# Values estimated by a neural network for known or invented materials (not calculations)

amorphous Al0.04Te0.52S0.44; ML-r²SCAN+rVV10 (remark: a learned potential made the glass); volumetric mass density 4.41 g cm⁻³
amorphous Sb39As10Se51; ML-r²SCAN+rVV10 (remark: a learned potential made the glass); volumetric mass density 5.23 g cm⁻³
amorphous Zn0.71La0.21Si0.08O1.185; ML-r²SCAN+rVV10 (remark: a learned potential made the glass); volumetric mass density 5.56 g cm⁻³
amorphous Al0.29Zn0.28Ba0.23Zr0.2O1.345; ML-r²SCAN+rVV10 (remark: a learned potential made the glass); volumetric mass density 4.79 g cm⁻³
amorphous Mo40In25Se18Nb17 oxide; ML-r²SCAN+rVV10 (remark: a learned potential made the glass); volumetric mass density 5.03 g cm⁻³
amorphous Ge0.19As0.18Te0.63; ML-r²SCAN+rVV10 (remark: a learned potential made the glass); volumetric mass density 5.34 g cm⁻³
amorphous Fe0.73Zr0.04Si0.19P0.04; ML-r²SCAN (remark: a learned potential made the glass); volumetric mass density 6.91 g cm⁻³
amorphous Sn0.8In0.13Zn0.07Ox; ML-r²SCAN+rVV10 (remark: a learned potential made the glass); volumetric mass density 6.58 g cm⁻³
amorphous silicon zinc oxynitride (Zn/(Si+Zn) = 0.26, N/(N+O) = 0.32); ML-r²SCAN+rVV10 (remark: a learned potential made the glass); volumetric mass density 3.10 g cm⁻³
amorphous Sb0.27Te0.45S0.28; ML-r²SCAN+rVV10 (remark: a learned potential made the glass); volumetric mass density 5.13 g cm⁻³
amorphous In34Sn28Al27Ga11 oxide; ML-r²SCAN+rVV10 (remark: a learned potential made the glass); volumetric mass density 5.81 g cm⁻³
amorphous Si65Mg35 oxynitride with 43% N; ML-r²SCAN+rVV10 (remark: a learned potential made the glass); volumetric mass density 2.84 g cm⁻³